Calculated results with some random noise added

Compound, Symmetry, System, Theory, Remark, Result
4H-SiC, -, "+2 state of N_C + V_C complex, unpaired electrons: 1", approximate r2SCAN, -, diffusion barrier (within the (0 0 1) plane) 4.5 eV
AlAs, -, "Li atom at an interstitial site in charge state +1, zinc-blende", approximate r2SCAN, -, hopping barrier for long-range diffusion (in all three dimensions) 0.81 eV
Al2O3, R-3c, "diffusing Sb interstitials in the -1 charge state, corundum", approximate r2SCAN, "In r2SCAN a form with the displaced host atom further from the guest, or the host further rearranged, lies up to 0.2 eV below the lowest compact form", migration enthalpy (in all three dimensions) 0.7 eV